Machine-learning estimates, not calculations

{"compound": "alpha-Al2O3", "space_group": "#167", "system": "pair made of zinc on the aluminum site and boron on the aluminum site", "method": "ML-estimated HSE06 hybrid DFT", "binding energy of the complex (B_Al (q = 0) + Zn_Al (q = -1) -> (B_Al-Zn_Al) (q = -1), positive = bound) [eV]": 0.21}
{"compound": "4H-SiC", "system": "pair made of nickel at an interstitial site and fluorine on the carbon site", "method": "ML-predicted HSE06 hybrid DFT", "binding energy of the complex (F_C (q = +3) + Ni_i (q = 0) -> (F_C-Ni_i) (q = +3), positive = bound) [eV]": 0.78}
{"compound": "alpha-quartz SiO2", "space_group": "P3221", "system": "Al on Si's site next to interstitial Li", "method": "estimated HSE06 hybrid DFT", "binding energy of the complex (Al_Si (q = -1) + Li_i (q = +1) -> (Al_Si-Li_i) (q = 0), positive = bound) [eV]": 1.28}
{"compound": "bixbyite In2O3", "space_group": "#206", "system": "pair made of hydrogen at an interstitial site and carbon on the indium site", "method": "ML-estimated HSE06 hybrid DFT", "binding energy of the complex (neutral pair from neutral constituents, positive = bound) [eV]": 1.32}
{"compound": "ZnGaInO4", "space_group": "#10", "system": "pair made of titanium on the indium site and aluminum on the gallium site, ordered alloy", "method": "ML-HSE06 hybrid DFT", "binding energy of the complex (neutral pair from neutral constituents, positive = bound) [eV]": 0.01}
{"compound": "β-Si3N4", "system": "pair made of tellurium on the nitrogen site and sulfur on the nitrogen site", "method": "surrogate HSE06 hybrid DFT", "binding energy of the complex (neutral pair from neutral constituents, positive = bound) [eV]": 1.57}
{"compound": "anatase (TiO2)", "system": "pair made of tin on the titanium site and chlorine on the oxygen site", "method": "ML-predicted HSE06 hybrid DFT", "binding energy of the complex (EF at midgap, positive = bound) [eV]": -0.03}
{"compound": "zircon-type HfSiO4", "system": "pair made of potassium at an interstitial site and beryllium on the silicon site", "method": "surrogate HSE06 hybrid DFT", "binding energy of the complex (Be_Si (q = -2) + K_i (q = +1) -> (Be_Si-K_i) (q = -1), positive = bound) [eV]": 1.64}
{"compound": "diamond cubic Si", "space_group": "#227", "system": "pair made of cobalt at an interstitial site and palladium on a lattice site", "method": "surrogate HSE06 hybrid DFT", "binding energy of the complex (EF at midgap, positive = bound) [eV]": 0.68}
{"compound": "diamond-cubic Ge", "system": "pair made of lithium at an interstitial site and magnesium on a lattice site", "method": "estimated HSE06 hybrid DFT", "binding energy of the complex (EF at midgap, positive = bound) [eV]": 0.71}
{"compound": "wurtzite AlN", "space_group": "P63mc", "system": "Mg on Al's site next to interstitial O", "method": "estimated HSE06 hybrid DFT", "binding energy of the complex (EF at midgap, positive = bound) [eV]": 0.4}
{"compound": "monoclinic ZrO2", "space_group": "P21/c", "system": "Al on Zr's site next to interstitial Cr", "method": "estimated HSE06 hybrid DFT", "binding energy of the complex (Al_Zr (q = 0) + Cr_i (q = +3) -> (Al_Zr-Cr_i) (q = +3), positive = bound) [eV]": 1.15}